Surrogate-model predictions

| crystal | functional | remark | work of separation [J/m²] |
|---|---|---|---|
| film of Fe(110) [Im3̄m] on Na₂HgO₂(001) [I4/mmm] | surrogate r2SCAN+rVV10 | this method failed a lab check: work of separation | 0.49 |
| film of Ti(101̄0) [P6₃/mmc] on BN(0001) [P6₃/mmc] | surrogate r2SCAN+rVV10 | this method failed a lab check: work of separation | 0.83 |
| film of PtSn(101̄0) [P6₃/mmc] on SrBiO₃(011) [P2₁/c] | surrogate r2SCAN+rVV10 | this method failed a lab check: work of separation | 1.39 |
| film of W(110) [Im3̄m] on Nb₃Sn(110) [Pm3̄n] | surrogate r2SCAN+rVV10 | - | 4.98 |
| film of V₂C(010) [Pbcn] on SrCaSi(100) [Pnma] | surrogate r2SCAN+rVV10 | this method failed a lab check: work of separation | 1.83 |
| film of Na₂Te(111) [Fm3̄m] on ErNiSb(110) [F4̄3m] | surrogate r2SCAN+rVV10 | - | 0.57 |
| film of NbN(100) [Fm3̄m] on Pt₂Ge(101̄1) [P6̄2m] | surrogate r2SCAN+rVV10 | - | 2.05 |
| film of Zr(0001) [P6₃/mmc] on AlPO₄(0001) [P3₁21] | surrogate r2SCAN+rVV10 | this method failed a lab check: work of separation | 2.26 |
| TaN-terminated Ta₂N(101̄1) (ε-Fe2N type)/Zn(0001) interface | surrogate r2SCAN+rVV10 | this method has passed no lab check, and failed one on pairs that react | 2.01 |
| I4/m Ta4N5(100) on Cmcm ScGe(111) | surrogate r2SCAN+rVV10 | - | 2.16 |
| film of InAs(111)A [F4̄3m] on SrCuAs(112̄0) [P6₃/mmc] | surrogate r2SCAN+rVV10 | - | 1.02 |
| film of TiTe₂(0001) [P3̄m1] on W₅Si₃(110) [I4/mcm] | surrogate r2SCAN+rVV10 | - | 1.29 |
| film of Ba₃Nb₂O₈(0001) [R3̄m] on LiNbO₂(0001) [P6₃/mmc] | surrogate r2SCAN+rVV10 | - | 1.52 |
| film of CaF₂(111) [Fm3̄m] on RbLuS₂(0001) [R3̄m] | surrogate r2SCAN+rVV10 | - | 0.19 |
| film of MoC(112̄0) [P6̄m2] on SrTl(110) [Pm3̄m] | surrogate r2SCAN+rVV10 | - | 2.06 |
| film of TiB₂(0001) [P6/mmm] on Ti₃O(101̄0) [P3̄1c] | surrogate r2SCAN+rVV10 | - | 5.12 |
| film of Nb₂AlC(0001) [P6₃/mmc] on AlN(0001)A [P6₃mc] | surrogate r2SCAN+rVV10 | this method failed a lab check: work of separation | 4.35 |
| film of Ir₃Si₄(100) [Pnma] on TiS₂(0001) [P3̄m1] | surrogate r2SCAN+rVV10 | this method failed a lab check: work of separation | 1.24 |
| film of Rb₂S(110) [Fm3̄m] on Li₂S(110) [Fm3̄m] | surrogate r2SCAN+rVV10 | - | 0.52 |
| film of Mo₃Si(111) [Pm3̄n] on BeS(111)B [F4̄3m] | surrogate r2SCAN+rVV10 | this method failed a lab check: work of separation | 2.59 |
| film of CoGe(001) [C2/m] on GeTe(100) [Fm3̄m] | surrogate r2SCAN+rVV10 | this method failed a lab check: work of separation | 2.16 |
| film of NiSi(011) [Pnma] on Cs₂PtC₂(112̄0) [P3̄m1] | surrogate r2SCAN+rVV10 | this method failed a lab check: work of separation | 1.25 |
| film of Ti₅Te₄(100) [I4/m] on Cs₂TeBr₆(111) [Fm3̄m] | surrogate r2SCAN+rVV10 | this method failed a lab check: work of separation | 0.33 |
| film of WN(101̄0) [P6̄m2] on CaCd₂Sb₂(0001) [P3̄m1] | surrogate r2SCAN+rVV10 | this method failed a lab check: work of separation | 0.57 |